At the ML-DFT-r2SCAN level, HoRuIn5 (space group P4/mmm) shows a density of electronic states at εF of 0.365 per eV per atom.
According to ML-DFT-r2SCAN, ZnCo11Sn2Pb (space group R3m) has a density of electronic states at εF of 0.79 per eV per atom.
According to ML-DFT-r2SCAN, Y3N2 (space group P4_2/mnm) has a density of electronic states at εF of 0.350 per eV per atom.
According to ML-DFT-r2SCAN, YCuB (space group Pnma) has a density of electronic states at εF of 0.514 per eV per atom.
According to ML-DFT-r2SCAN, CuPd2Ga (space group P6_3/mmc) has a density of electronic states at εF of 0.316 per eV per atom.
At the ML-DFT-r2SCAN level, CaAuGe2 (space group Cmcm) shows a density of electronic states at εF of 0.281 per eV per atom.
At the ML-DFT-r2SCAN level, Th3Tl14In7Ge9 (space group P2_1/m) shows a density of electronic states at εF of 0.328 per eV per atom.
At the ML-DFT-r2SCAN level, La2Fe3Ge4 (space group Fmmm) shows a density of electronic states at εF of 0.444 per eV per atom.
At the ML-DFT-r2SCAN level, Sr3Rh2Al2 (space group Pbcm) shows a density of electronic states at εF of 0.503 per eV per atom.
According to ML-DFT-r2SCAN, Ti5N2 (space group C2/c) has a density of electronic states at εF of 0.551 per eV per atom.
According to ML-DFT-r2SCAN, Pd7Ag6 (space group R-3m) has a density of electronic states at εF of 0.526 per eV per atom.
According to ML-DFT-r2SCAN, Mg2InAg14Rh7 (space group P-3m1) has a density of electronic states at εF of 0.476 per eV per atom.